Calculated results with some random noise added

{"formula": "monoclinic ZrO2", "case": "Ta-on-Zr substitution in the first coordination shell of the Cl-on-O substitution", "xc": "approximate HSE06", "reaction energy gain for Cl_O(0) + Ta_Zr(0) → Cl_O–Ta_Zr(0) [eV]": 0.65}
{"formula": "germanium", "case": "P on Ge's site next to interstitial H", "xc": "approximate HSE06", "Fermi-level-dependent binding energy at the valence band's top [eV]": 0.28}
{"formula": "α-Al2O3", "case": "La_Al-O_i complex", "xc": "approximate HSE06", "binding energy (positive if they attract) (La_Al(0) + O_i(0) → La_Al–O_i(0)) [eV]": 0.36}
{"formula": "bulk 2H-MoS2", "case": "O_S-H_i pair", "xc": "approximate HSE06", "energy released by the reaction O_S(0) + H_i(+1) → O_S–H_i(+1) [eV]": 1.29}
{"formula": "w-AlN", "case": "nearest-neighbour pair of Ga at a site normally held by Al and the Ga-on-Al substitution", "xc": "approximate HSE06", "defect-pair binding energy for Ga_Al(0) + Ga_Al(0) → Ga_Al–Ga_Al(0) [eV]": -0.02}
{"formula": "silicon", "case": "Bi_Si-Bi_Si complex", "xc": "approximate HSE06", "+2/+1 level, VBM-referenced [eV]": 0.73}
{"formula": "Si2N2O", "sg": "Cmc21", "case": "B on Si's site next to P on Si's site", "xc": "approximate HSE06", "remark": "some electrons of B_Si–P_Si(-4) may be the host's own; B_Si–P_Si(-4) may not be converged; the host may rearrange around B_Si–P_Si(-4); some electrons of P_Si(-3) may be the host's own", "binding energy evaluated at the conduction band's bottom [eV]": -1.02}
{"formula": "wurtzite ZnO", "sg": "P63mc", "case": "H atom at an interstitial site beside Si on the Zn site", "xc": "approximate HSE06", "+3/+1 charge-state transition energy above the VBM [eV]": 1.96}
{"formula": "4H-SiC", "case": "Si vacancy", "xc": "approximate HSE06", "remark": "v_Si can rearrange into a lower defect", "-2/-3 thermodynamic level (from VBM) [eV]": 2.63}
{"formula": "monoclinic HfO2", "case": "interstitial H atom directly beside a single Sn atom replacing Hf", "xc": "approximate HSE06", "binding energy of the -3 complex [eV]": 0.11}
{"formula": "rhombohedral LaAlO3", "case": "substitutional nitrogen on the oxygen sublattice next to a vacancy on the oxygen site", "xc": "approximate HSE06", "remark": "N_O–v_O(+6) may not be converged", "energy released by the reaction N_O(+4) + v_O(+2) → N_O–v_O(+6) [eV]": -0.56}
{"formula": "MgO", "sg": "Fm-3m", "case": "interstitial Al in the +3 charge state, rock-salt", "xc": "approximate r2SCAN", "migration barrier (in all three dimensions) [eV]": 0.97}
{"formula": "β-Ga2O3", "sg": "C2/m", "case": "Hf at a site normally held by Ga and a single Fe atom replacing Ga on neighbouring sites", "xc": "approximate HSE06", "fixed-charge binding energy for Fe_Ga(-1) + Hf_Ga(+1) → Fe_Ga–Hf_Ga(0) [eV]": 1.33}
{"formula": "HfZrO4", "sg": "Pc", "case": "In_i with charge +3, ordered ferroelectric", "xc": "approximate r2SCAN", "remark": "r2SCAN's barrier changed by +0.40 eV from the smaller supercell to the larger, so it may not be converged in the cell's size", "rate-limiting migration barrier (along [1 0 0]) [eV]": 2.18}
{"formula": "litharge-type SnO", "case": "single F atom replacing O next to substitutional In on the Sn site", "xc": "approximate HSE06", "energy lowering upon pairing, F_O(+1) + In_Sn(-1) → F_O–In_Sn(0) [eV]": 0.61}
{"formula": "wurtzite GaN", "case": "single H interstitial directly beside a single C atom replacing Ga", "xc": "approximate HSE06", "neutral complex dissociation energy [eV]": 3.79}
{"formula": "HfSiO4", "sg": "I41/amd", "case": "N_O-P_Si pair", "xc": "approximate HSE06", "remark": "N_O–P_Si(+6) may not be converged; the host may rearrange around N_O–P_Si(+6); N_O(+5) may not be converged; the host may rearrange around N_O(+5)", "binding energy (attraction positive) for N_O(+5) + P_Si(+1) → N_O–P_Si(+6) [eV]": -1.62}
{"formula": "zinc-blende GaAs", "case": "H_i defect as a nearest neighbour of a vacant As site", "xc": "approximate HSE06", "remark": "v_As–H_i can rearrange into a lower defect", "ε(+2/0) above the valence band maximum [eV]": 0.04}
{"formula": "BAs", "sg": "F-43m", "case": "La interstitial with charge +3, zinc-blende", "xc": "approximate r2SCAN", "remark": "r2SCAN's barrier changed by -0.31 eV from the smaller supercell to the larger, so it may not be converged in the cell's size; The final single points moved r2SCAN's barrier by +0.19 eV, so it depends on the k-points, or on which electronic state a run finds", "energy barrier for diffusion (excluding formation) (in all three dimensions) [eV]": 2.29}
{"formula": "α-quartz SiO2", "case": "interstitial H atom as a nearest neighbour of a single H interstitial", "xc": "approximate HSE06", "remark": "the host may rearrange around H_i–H_i(-2)", "transition level above valence band (0/-2) [eV]": 7.05}
{"formula": "tetragonal SrTiO3", "case": "Mg at a site normally held by Ti as a nearest neighbour of Na substituting for Sr", "xc": "approximate HSE06", "remark": "sensitive to the host's soft mode; the perfect host can distort, which the reference lacks; the host may rearrange around Mg_Ti–Na_Sr(0); the host may rearrange around Mg_Ti(0)", "binding energy (positive if they attract) (Mg_Ti(0) + Na_Sr(-1) + h⁺ → Mg_Ti–Na_Sr(0)) [eV]": 0.42}
{"formula": "GaP", "sg": "F-43m", "case": "N interstitial [0], zinc-blende, unpaired electrons: 1", "xc": "approximate r2SCAN", "kinetic barrier to long-range diffusion (in all three dimensions) [eV]": 1.27}
{"formula": "β-Si3N4", "sg": "P63/m", "case": "Hf-on-Si substitution and the Si-on-N substitution side by side", "xc": "approximate HSE06", "remark": "some electrons of Hf_Si–Si_N(-3) may be the host's own", "-2/-3 level relative to the VBM [eV]": 4.9}
{"formula": "bixbyite Sc2O3", "case": "Si_Sc-V_O complex", "xc": "approximate HSE06", "energy lowering upon pairing, Si_Sc(+1) + v_O(+2) → Si_Sc–v_O(+3) [eV]": 0.71}